The numbers that follow are not calculations or measurements: all are machine-learned estimates of what the specified method would give. Some random noise has been added.

For interstitial C at the interface between Hf and SiGe(001) (remark: an idealized interface), estimated r2SCAN gives the best-site segregation energy (interface minus semiconductor interior) as about -3.13 eV.
Next is vanadium at an interstitial site where TiSi (FeB type) meets SiGe(110) (remark: an idealized interface), where estimated r2SCAN puts the interfacial segregation energy at about -2.3 eV.
Question: For an interface between Sc3Si5 and Si(001) containing a single Zr interstitial (remark: an idealized interface), what is the interface segregation energy in estimated r2SCAN? Answer: -1.7 eV.
In estimated r2SCAN, the interface segregation energy associated with one Ti atom in an interstitial position located at the Si(111)/TiNi3 boundary (remark: an idealized interface) is -2.76 eV.
Within estimated HSE06, the neutral-state binding energy for a defect pair in bulk 2H-WS2 with an interstitial Ag atom next to one Cr atom in an interstitial position comes to 0.14 eV.
Estimated neutral-pair binding energy (positive when the pair is more stable than its separate neutral parts) for the 1NN complex of the Ru_i defect with a single Ag interstitial in wurtzite GaN (estimated HSE06): about 1.57 eV.
Using estimated HSE06, we find that the pairwise binding energy for one F atom in an interstitial position directly beside one S atom in place of a host Si atom in silicon (remark: all defects neutral) is 1.58 eV.
Within the estimated HSE06 approximation, the defect-pair binding energy for the 1NN complex of Ti at an interstitial site with S occupying one C site in 4H-SiC (remark: all defects neutral) takes the value about 0.1 eV.
Turning to the Ru(0001)/MgGa2O4(001) (spinel structure) boundary decorated with S at 0.62 monolayer coverage (remark: not checked against measurements), the estimated r2SCAN work of separation after relaxation amounts to 0.22 J/m².
Modelling a pair of adjacent defects in CaF2 comprising substitutional In on the Ca site and a single Hf interstitial with estimated HSE06, one finds that the binding energy (energy released when two neutral defects form a neutral pair) is 1.56 eV.
Q: What is the estimated r2SCAN+rVV10 relaxed work of separation (cost per unit area of detaching the film, with the impurity on the more favourable face) for W(110) on fluorite-type ThO2(111) with 5.5e14 atoms/cm² of O trapped beneath the film (remark: this method failed a lab check: a work of adhesion's change between two substrates)? A: 1.5 J/m2.
For the relaxed interfacial work of separation of the Pt(001)/O-ended PdCoO2(0001) (delafossite structure) interface after the addition of 1/3 ML of S (remark: this method has passed no lab check, and failed one on pairs that react), estimated r2SCAN+rVV10 yields 0.3 J/m².
The work of separation after relaxation that estimated r2SCAN assigns to Cr(110) on HfO2(-111) (baddeleyite structure) with F at an areal density of 8.0 nm^-2 trapped beneath the film (remark: not checked against measurements) is 0.6 J/m2.
Estimated r2SCAN+rVV10 puts the relaxed film-substrate work of separation for the Y(0001)/TaN(10-11) (ε-TaN structure) stack with 2.9 atoms/nm² of B between the layers (remark: this method has passed no lab check, and failed one on pairs that react) at 3.5 J/m².
The value we adopt for the estimated HSE06 neutral-pair binding energy of a defect pair in SiGe, ordered as zinc blende (the real alloy is random) with the Ta-on-Si substitution next to a single Mn atom replacing Ge is 2.18 eV.
Using estimated r2SCAN, we find that the interface segregation energy (lowest-energy interface site minus semiconductor bulk site) for the Ti_i defect in the interfacial region of C49-TiSi2/SiGe(001) (remark: an idealized interface) is -2.4 eV.
The estimated HSE06 prediction for the defect-pair binding energy of SiGe (F-43m) with the F_i defect sitting right next to Hf substituting for Ge (remark: all defects neutral) is 2.0 eV.
